Machine-learning estimates for possibly hypothetical materials

IrBaF5 [Pbcm], (100)-oriented surface / ML-r2SCAN meta-GGA / surface energy 0.43 J m⁻²
GaAs1−xPx (x = 0.125)–GaAs heterointerface, pseudomorphic on In0.75Al0.25P(001) / ML-HSE06 with spin–orbit coupling (remark: this method failed a lab check) / conduction band lineup (GaAs measured from GaAs0.875P0.125) -0.06 eV
SrLiBS3 [Pnma] / ML-r²SCAN+rVV10 / shear modulus 19.8 GPa
YLu–ZrO2 interface / ML-r2SCAN meta-GGA (remark: a learned potential made the glass) / work per unit area to separate the interface without relaxation 4.97 J m⁻²
melt-quenched amorphous Ga0.05Ge0.39Te0.56 / ML-r²SCAN+rVV10 (remark: a learned potential made the glass) / Young's modulus 26.9 GPa
V3RuRh3 [P6_3/m] / ML-HSE06 hybrid DFT / estimated band gap 0.00 eV
Cu3VTe4 (copper vanadium telluride) [P-43m], iron atom occupying a copper lattice site / ML-r²SCAN+rVV10 with HSE06 band edges (remark: further charges may be stable) / donor level (+/0) above Ev 0.29 eV
Co2NbHf [Fm-3m], (110)-oriented surface / ML-r2SCAN meta-GGA / work function φ 4.15 eV